ML estimates

When La2SiGeSb6Rh12 (space group P-6m2) is calculated with ML-r2SCAN, the interband ε_2 at 0.5 eV is 42.0.